Estimated by a model fitted to DFT

wurtzite BeO [P63mc], Cl on O's site next to a vacancy of Be by estimated HSE06 (remark: shallow levels aren't counted) -> transition level above valence band (0/-1) 2.29 eV
beta-Si3N4 [P63/m], S on N's site next to Sc on Si's site by surrogate HSE06 -> binding energy (positive if they attract) (S_N(+1) + Sc_Si(0) → S_N–Sc_Si(+1)) 0.76 eV
rutile (O2Ti), La_Ti–Ba_Ti center by ML-HSE06 -> binding energy (positive if they attract) (between neutral defects) 0.4 eV
2H-Se2W, V_Se–As_Se center by surrogate HSE06 -> binding energy (positive if they attract) (As_Se(0) + v_Se(0) + h⁺ → As_Se–v_Se(+1)) 0.3 eV
hexagonal La2O3, V_La–C_La center by ML-estimated HSE06 (remark: shallow levels aren't counted) -> transition level above valence band (+1/0) 1.14 eV
baddeleyite-type HfO2, C_i–Br_O center by ML-HSE06 -> binding energy (positive if they attract) (Br_O(-1) + C_i(-2) → Br_O–C_i(-3)) 1.32 eV
cubic In2O3, N_O–Li_In center by ML-HSE06 (remark: shallow levels aren't counted) -> transition level above valence band (+1/0) 2.4 eV
α-SnO [P4/nmm], Na on Sn's site next to S on O's site by estimated HSE06 -> binding energy (positive if they attract) (Na_Sn(-1) + S_O(0) + 2 h⁺ → Na_Sn–S_O(+1)) 0.64 eV
beta-Ga2O3 [C2/m], Be on Ga's site next to Si on O's site by estimated HSE06 (remark: shallow levels aren't counted) -> transition level above valence band (+3/+1) 2.75 eV
cubic BN, Si_B–Se_N center by ML-HSE06 -> binding energy (positive if they attract) (Fermi level at the conduction band's bottom) 2.04 eV
Ge, Cr_i–Cr_i center by surrogate HSE06 (remark: shallow levels aren't counted) -> transition level above valence band (+2/+1) 0.34 eV
α-Al2O3 [R-3c], Ge on Al's site next to Sn on Al's site by ML-predicted HSE06 -> binding energy (positive if they attract) (Ge_Al(-1) + Sn_Al(+1) → Ge_Al–Sn_Al(0)) 0.77 eV
CuAu-I ordered In0.5Ga0.5As, Ta_In–Li_In center, compositionally ordered alloy by ML-predicted HSE06 -> binding energy (positive if they attract) (Li_In(-2) + Ta_In(+2) → Li_In–Ta_In(0)) 1.06 eV
rutile GeO2, migration of the boron interstitial, charge state +3 by surrogate r2SCAN -> migration barrier 1.01 eV
diamond cubic Si [Fd-3m], Te on Si's site next to interstitial Na by surrogate HSE06 -> binding energy (positive if they attract) (between neutral defects) 0.41 eV
monoclinic ZrO2 [P21/c], Ga on Zr's site next to interstitial Li by estimated HSE06 (remark: shallow levels aren't counted) -> transition level above valence band (+1/0) 0.57 eV
monoclinic InGaZnO4 (indium gallium zinc oxide) [P2/m], Sn_Ga–Be_Zn center, compositionally ordered alloy by surrogate HSE06 -> binding energy (positive if they attract) (between neutral defects) 0.11 eV
ZnSe (zinc selenide), Sn_Zn–C_Zn center by ML-HSE06 -> binding energy (positive if they attract) (C_Zn(0) + Sn_Zn(+2) → C_Zn–Sn_Zn(+2)) 0.67 eV
InP (indium phosphide), Mn_i–Ti_In center by ML-HSE06 (remark: shallow levels aren't counted) -> transition level above valence band (+2/+1) 0.66 eV
tetragonal O3SrTi [I4/mcm], Sn_Ti–Fe_Ti center by estimated HSE06 (remark: shallow levels aren't counted) -> transition level above valence band (+1/-1) 0.88 eV
GaN (gallium nitride), V_Ga–Cu_Ga center by ML-estimated HSE06 -> binding energy (positive if they attract) (Cu_Ga(0) + v_Ga(+1) → Cu_Ga–v_Ga(+1)) 1.47 eV
zinc-blende Si0.5Ge0.5, H_i–Sr_Ge center, compositionally ordered alloy by estimated HSE06 -> binding energy (positive if they attract) (Fermi level at the conduction band's bottom) 0.31 eV
wurtzite ZnO [P63mc], Ga on Zn's site next to interstitial Fe by ML-estimated HSE06 (remark: shallow levels aren't counted) -> transition level above valence band (+2/+1) 1.95 eV
monoclinic ordered Hf0.5Zr0.5O2 [Pc], P_Zr–Fe_Zr center, compositionally ordered alloy by estimated HSE06 -> binding energy (positive if they attract) (Fe_Zr(-2) + P_Zr(+1) → Fe_Zr–P_Zr(-1)) 0.61 eV